Estimated by a model fitted to DFT

Q: What does ML-predicted HSE06 give for As on Mg's site next to Ga on Mg's site in MgO (Fm-3m)?
A: The E_b ((As_Mg–Ga_Mg)•••• formed from As_Mg••• + Ga_Mg•, energy released on pairing) is -0.94 eV.

Task: estimate the ML-HSE06 result for a complex of interstitial Be and substitutional Hf on the Ga site in wurtzite GaN.
Answer: E_b ((Hf_Ga–Beᵢ)••• formed from Hf_Ga• + Beᵢ••, energy released on pairing) -0.89 eV

Task: estimate the ML-estimated HSE06 result for Bi on Si's site next to interstitial Cu in diamond cubic Si (Fd-3m).
Answer: E_b (Fermi energy at the valence band edge, energy released on pairing) -0.39 eV

Q: What does surrogate HSE06 give for a complex of substitutional Zn on the Zr site and substitutional Ti on the Zr site in monoclinic HfZrO₄ (Pc, no. 7) (chemically ordered alloy)?
A: The E_b ((Ti_Zr–Zn_Zr)′′′ formed from Ti_Zr′ + Zn_Zr′′, energy released on pairing) is -0.14 eV.

Task: estimate the ML-estimated HSE06 result for a complex of interstitial F and substitutional Ge on the Cd site in zinc-blende CdTe.
Answer: E_b ((Ge_Cd–Fᵢ)• formed from Ge_Cd•• + Fᵢ′, energy released on pairing) 0.81 eV

Q: What does ML-HSE06 give for a complex of an Al monovacancy and substitutional W on the Al site in theta-Al₂O₃ (C2/m, no. 12)?
A: The E_b ((W_Al–V_Al)• formed from W_Al•• + V_Al′, energy released on pairing) is 3 eV.

Q: What does ML-HSE06 give for a complex of antisite W on the Se sublattice and substitutional Re on the W site in 2H-WSe₂ (P6₃/mmc, no. 194)?
A: The E_b ((Re_W–W_Se)• formed from Re_W• + W_Se×, energy released on pairing) is -0.02 eV.

Q: What does ML-HSE06 give for a complex of an O interstitial and substitutional Mg on the Zn site in monoclinic InGaZnO₄ (P2/m, no. 10) (chemically ordered alloy)?
A: The E_b (Fermi energy at the valence band edge, energy released on pairing) is 0.29 eV.

Q: What does ML-HSE06 give for a complex of substitutional Ta on the Al site and substitutional B on the Al site in rhombohedral perovskite LaAlO₃?
A: The E_b ((B_Al–Ta_Al)•• formed from B_Al× + Ta_Al••, energy released on pairing) is 0.29 eV.

Task: estimate the estimated HSE06 result for Ba on Ga's site next to Mg on Ga's site in zinc-blende GaAs (F-43m).
Answer: E_b (neutral defects, energy released on pairing) 0.64 eV

Q: What does ML-HSE06 give for a complex of substitutional Ta on the In site and substitutional F on the P site in zinc-blende InP?
A: The E_b (Fermi energy at mid-gap, energy released on pairing) is 0.14 eV.

Task: estimate the surrogate HSE06 result for a complex of interstitial K and substitutional In on the Hf site in monoclinic HfO₂.
Answer: E_b ((In_Hf–Kᵢ)• formed from In_Hf× + Kᵢ•, energy released on pairing) 0.32 eV